Estimated by a model fitted to DFT

Q: What does ML-estimated r2SCAN+rVV10 give for R-3 MgPdF6(01-12) on P42/mnm MgSb2O6(101)?
A: The separation work is 0.8 J/m2.

Task: estimate the ML-estimated r2SCAN+rVV10 result for Fm-3m ZrO2(110) on I-42m NiSi3P4(102).
Answer: separation work 1.8 J/m2

Q: What does ML-estimated r2SCAN+rVV10 give for cubic ScAl3(110) deposited on orthorhombic CsS(011) (remark: this method failed a lab check: work of separation)?
A: The separation work is 0.9 J/m2.

Task: estimate the ML-estimated r2SCAN+rVV10 result for the CuAl2-type Ni2B(112)–Tl(0001) interface (remark: this method has passed no lab check, and failed one on pairs that react).
Answer: ideal work of separation (W_sep) 2 J/m2

Q: What does ML-estimated r2SCAN+rVV10 give for hexagonal Hf(10-10) deposited on hexagonal Ru(10-10)?
A: The separation work is 5.6 J/m2.

Q: What does ML-estimated r2SCAN+rVV10 give for cubic TiN(100) deposited on cubic SrMg(100)?
A: The separation work is 1.4 J/m2.

Q: What does ML-estimated r2SCAN+rVV10 give for hcp Os(10-11) deposited on cubic BAs(110) (remark: this method failed a lab check: work of separation)?
A: The separation work is 3.5 J/m2.

Q: What does ML-estimated r2SCAN+rVV10 give for Fm-3m CoSi2(110) on R-3m SrSn2As2(0001)?
A: The separation work is 1.3 J/m2.

Task: estimate the ML-estimated r2SCAN+rVV10 result for HfO2(010) (Pbca) deposited on orthorhombic antiperovskite Sr3SiO(010).
Answer: separation work 2.1 J/m2

Task: estimate the ML-estimated r2SCAN+rVV10 result for hexagonal Cr2AlC(0001) deposited on cubic C(110) (remark: this method failed a lab check: work of separation).
Answer: separation work 6 J/m2

Task: estimate the ML-estimated r2SCAN+rVV10 result for β-Ta2N(10-10) deposited on antiperovskite K3OI(110) (remark: this method failed a lab check: work of separation).
Answer: separation work 1 J/m2

Q: What does ML-estimated r2SCAN+rVV10 give for monoclinic NbSe3(10-1) deposited on cubic Li2S(111) (remark: this method failed a lab check: work of separation)?
A: The separation work is 0.3 J/m2.

Task: estimate the ML-estimated r2SCAN+rVV10 result for hexagonal PdTe(10-10) deposited on monoclinic Ga2O3(100) (remark: this method failed a lab check: work of separation).
Answer: separation work 0.3 J/m2

Task: estimate the ML-estimated r2SCAN+rVV10 result for cubic TiIr3(100) deposited on tetragonal ZrH2(101).
Answer: separation work 4 J/m2

Q: What does ML-estimated r2SCAN+rVV10 give for cubic LaPd3(100) deposited on 1:2 ordered perovskite Ba3MgNb2O9(10-12) (remark: this method failed a lab check: work of separation)?
A: The separation work is 1.3 J/m2.

Task: estimate the ML-estimated r2SCAN+rVV10 result for Fm-3m Rh(100) on I-4 ZnGa2Se4(100) (remark: this method failed a lab check: work of separation).
Answer: separation work 2.3 J/m2